Estimated by a model fitted to DFT

Within estimated r2SCAN+rVV10, P6/mmm FeSn(0001) on F-43m HoAuSn(110) (remark: this method failed a lab check: work of separation) is found to have a work of separation of 2.43 J m-2.
Within estimated r2SCAN+rVV10, a TiRu(100)/Nb3Si2(111) junction is found to have a work of separation of 4.63 J m-2.
a SrHg(111)/vanadium(111) junction was studied in estimated r2SCAN+rVV10, where its work of separation equals 2.32 J m-2.
a V3Sb(111)/Ti2GaN(0001) junction was studied in estimated r2SCAN+rVV10, where its work of separation equals 4.09 J m-2.
a titanium diboride (10-12)/thulium oxyiodide (001) junction was studied in estimated r2SCAN+rVV10 (remark: this method failed a lab check: work of separation), where its work of separation equals 0.8 J m-2.
a rhodium(001) coating on B-terminated ditungsten boride (001) was studied in estimated r2SCAN+rVV10 (remark: this method has passed no lab check, and failed one on pairs that react), where its work of separation equals 5.36 J m-2.
a bismuth(0001)/chromium monoboride (010) junction was studied in estimated r2SCAN+rVV10, where its work of separation equals 1.95 J m-2.
a Ba3P2O8(0001)/lithium oxide (111) junction was studied in estimated r2SCAN+rVV10, where its work of separation equals 0.54 J m-2.
a ScPt3(100)/cubic boron nitride (100) junction was studied in estimated r2SCAN+rVV10 (remark: this method failed a lab check: work of separation), where its work of separation equals 2.89 J m-2.
Fd-3m ZrMo2(100) on Fm-3m TiN(100) was studied in estimated r2SCAN+rVV10, where its work of separation equals 2.64 J m-2.
a scandium trialuminide (110)/silicon diselenide (010) junction was studied in estimated r2SCAN+rVV10 (remark: this method failed a lab check: work of separation), where its work of separation equals 0.58 J m-2.
a tin diselenide (0001)/bismuth tetratitanate (201) junction was studied in estimated r2SCAN+rVV10, where its work of separation equals 0.22 J m-2.
Within estimated r2SCAN+rVV10, Pbcn Mo2C(101) on P63/mmc Ru(10-10) is found to have a work of separation of 4.82 J m-2.
Within estimated r2SCAN+rVV10, a cadmium(0001) coating on ruthenium dioxide (100) (remark: this method has passed no lab check, and failed one on pairs that react) is found to have a work of separation of 1.14 J m-2.
Within estimated r2SCAN+rVV10, a Pt3Ge2(001)/palladium(100) junction is found to have a work of separation of 3.27 J m-2.
a palladium monosilicide (101)/tetragonal hafnium oxide (101) junction was studied in estimated r2SCAN+rVV10 (remark: this method failed a lab check: work of separation), where its work of separation equals 0.93 J m-2.
Within estimated r2SCAN+rVV10, a PaIr3(100)/gadolinium antimonide (100) junction is found to have a work of separation of 3.47 J m-2.
a hafnium tritelluride (001)/CuScS2(11-20) junction was studied in estimated r2SCAN+rVV10 (remark: this method failed a lab check: work of separation), where its work of separation equals 0.4 J m-2.
a dinickel boride (211)/HoHg(110) junction was studied in estimated r2SCAN+rVV10, where its work of separation equals 3.2 J m-2.
Within estimated r2SCAN+rVV10, a Pd3Te2(110)/iridium oxide (110) junction is found to have a work of separation of 1.86 J m-2.
a chromium(110)/copper aluminum ditelluride (110) junction was studied in estimated r2SCAN+rVV10 (remark: this method failed a lab check: work of separation), where its work of separation equals 2.02 J m-2.
Within estimated r2SCAN+rVV10, Pm-3m HoTl(110) on I4/mmm Sr2TiO4(001) (remark: this method failed a lab check: work of separation) is found to have a work of separation of 1.3 J m-2.
Within estimated r2SCAN+rVV10, a magnesium dititanate (110)/rubidium hexachlorostannate (100) junction is found to have a work of separation of 0.28 J m-2.
Within estimated r2SCAN+rVV10, a PrMg(111)/La4Ti3O12(01-12) junction (remark: this method failed a lab check: work of separation) is found to have a work of separation of 2.18 J m-2.
a SrPd2(100)/tetragonal barium titanate (100) junction was studied in estimated r2SCAN+rVV10 (remark: this method failed a lab check: work of separation), where its work of separation equals 1.91 J m-2.
Within estimated r2SCAN+rVV10, I4/mmm NbGa3(101) on P63/mmc MoSe2(0001) (remark: this method failed a lab check: work of separation) is found to have a work of separation of 0.52 J m-2.
Within estimated r2SCAN+rVV10, a NbIr3(100)/thallium antimony telluride (0001) junction (remark: this method failed a lab check: work of separation) is found to have a work of separation of 1.64 J m-2.
an indium arsenide (110)/thorium diselenide (101) junction was studied in estimated r2SCAN+rVV10, where its work of separation equals 0.62 J m-2.
Within estimated r2SCAN+rVV10, a rhenium(10-11)/niobium pentoxide (100) junction (remark: this method failed a lab check: work of separation) is found to have a work of separation of 2.1 J m-2.
Within estimated r2SCAN+rVV10, an iron palladium (001)/PrMg2(100) junction is found to have a work of separation of 3.17 J m-2.
I4/m Ti5Se4(100) on I4/mcm Ir3Si(101) was studied in estimated r2SCAN+rVV10, where its work of separation equals 2.25 J m-2.
a lead(001) coating on ditantalum boride (101) was studied in estimated r2SCAN+rVV10 (remark: this method has passed no lab check, and failed one on pairs that react), where its work of separation equals 2.22 J m-2.